Approximate values from a learned model for real and hypothetical materials (not first-principles results):

ML-HSE run on CuZnPtO4 (space group Imma, #74) finished: clamped-ion dielectric permittivity ε(∞) = 5.09
ML-HSE run on Sr15La4In2As18 (space group R-3) finished: clamped-ion dielectric permittivity ε(∞) = 9.1
ML-r²SCAN run on CaMg2Cu6Pb5S11 (space group P-1, #2) finished: r2SCAN electronic dielectric constant = 10.2
ML-r²SCAN run on Sc9AlC3N14 (space group R-3, #148) finished: clamped-ion dielectric permittivity ε(∞) = 6.36
ML-r2SCAN0 run on Zn3BeTe4 (space group I-42m) finished: clamped-ion dielectric permittivity ε(∞) = 6.92
ML-r2SCAN and r2SCAN+rVV10 run on Lu2InAgP2S10 (space group Pma2) finished: clamped-ion dielectric permittivity ε(∞) = 5.15
ML-HSE run on RbBi2Cl7 (space group P-1, #2) finished: clamped-ion dielectric permittivity ε(∞) = 3.53
ML-HSE run on LaFeGe2O7 (space group P3_221, #154) finished: clamped-ion dielectric permittivity ε(∞) = 3.58
ML-r²SCAN run on SrZnGa2S5 (space group P212121) finished: r2SCAN electronic dielectric constant = 5.20
ML-HSE run on Zn2V2O7 (space group P1, #1) finished: clamped-ion dielectric permittivity ε(∞) = 4.09
ML-r²SCAN run on K2AuRbTe4 (space group Fddd) finished: r2SCAN electronic dielectric constant = 7.52
ML-HSE run on Ba2Co(VO4)2 (space group P-1, #2) finished: clamped-ion dielectric permittivity ε(∞) = 3.62